{"compound": "Zn0.125Cd0.5Mg0.375S0.4375Se0.5625/In0.1875Al0.8125As0.8125Sb0.1875 heterojunction on a (001) AlSb substrate", "method": "ML-HSE06+SOC", "remark": "this method failed a lab check", "hole barrier from the first layer into the second [eV]": -1.22}
{"compound": "AlAs/Zn0.625Mg0.375Se0.1875Te0.8125 on AlP(110)", "method": "ML-HSE06+SOC", "remark": "this method failed a lab check", "hole barrier from the first layer into the second [eV]": -0.46}
{"compound": "In0.5Al0.4375Ga0.0625P/InGaP (43.75% In) heterojunction on a (001) GaAs substrate", "method": "ML-HSE06+SOC", "remark": "this method failed a lab check", "hole barrier from the first layer into the second [eV]": -0.25}
{"compound": "InAsP (25% P)/Al0.25Ga0.75As0.375P0.625 heterojunction on a (001) InP substrate", "method": "ML-HSE06+SOC", "remark": "this method failed a lab check", "hole barrier from the first layer into the second [eV]": 0.11}
{"compound": "GeSn (6.25% Sn)/AlAsP (18.75% P) heterojunction on a (001) GaAs substrate", "method": "ML-HSE06+SOC", "remark": "this method failed a lab check", "hole barrier from the first layer into the second [eV]": 1.45}
{"compound": "AlGaAs (62.5% Al)/Al0.75Ga0.25As0.75Sb0.25 heterojunction on a (001) GaAs substrate", "method": "ML-HSE06+SOC", "remark": "this method failed a lab check", "hole barrier from the first layer into the second [eV]": -0.40}
{"compound": "InGaN (25% In)/InGaN (18.75% In) heterojunction on a (0001) AlN substrate", "method": "ML-HSE06+SOC", "remark": "this method failed a lab check", "hole barrier from the first layer into the second [eV]": 0.06}
{"compound": "In0.1875Ga0.8125As0.75P0.25/In0.5Al0.3125Ga0.1875P heterojunction on a (001) GaAs substrate", "method": "ML-HSE06+SOC", "remark": "this method failed a lab check", "hole barrier from the first layer into the second [eV]": 0.59}
{"compound": "In0.75Ga0.25As/In0.1875Al0.8125P on In0.625Ga0.375As(001)", "method": "ML-HSE06+SOC", "remark": "this method failed a lab check", "hole barrier from the first layer into the second [eV]": 0.54}
{"compound": "Si0.5625Ge0.4375/Ge on Si0.15625Ge0.84375(001)", "method": "ML-HSE06+SOC", "remark": "this method failed a lab check", "hole barrier from the first layer into the second [eV]": -0.39}
{"compound": "In0.1875Al0.6875Ga0.125As0.375P0.625/GaAs heterojunction on a (110) GaAs substrate", "method": "ML-HSE06+SOC", "remark": "this method failed a lab check", "hole barrier from the first layer into the second [eV]": -0.64}
{"compound": "ZnSe/AlGaAs (68.75% Al) heterojunction on a (110) Ge substrate", "method": "ML-HSE06+SOC", "remark": "this method failed a lab check", "hole barrier from the first layer into the second [eV]": -0.67}
{"compound": "MgS0.4375Te0.5625/In0.625Ga0.375As0.5Sb0.5 on InAs(001)", "method": "ML-HSE06+SOC", "remark": "this method failed a lab check", "hole barrier from the first layer into the second [eV]": -1.34}
{"compound": "GaAs/In0.5Al0.125Ga0.375As0.8125Sb0.1875 heterojunction on a (110) InP substrate", "method": "ML-HSE06+SOC", "remark": "this method failed a lab check", "hole barrier from the first layer into the second [eV]": -0.07}
{"compound": "Hg0.6875Mg0.3125Se/InAs0.9375Sb0.0625 on Al0.375Ga0.625Sb(110)", "method": "ML-HSE06+SOC", "remark": "this method failed a lab check", "hole barrier from the first layer into the second [eV]": -0.59}
{"compound": "In0.125Al0.1875Ga0.6875P/In0.1875Ga0.8125As0.9375P0.0625 on GaAs(001)", "method": "ML-HSE06+SOC", "remark": "this method failed a lab check", "hole barrier from the first layer into the second [eV]": -0.49}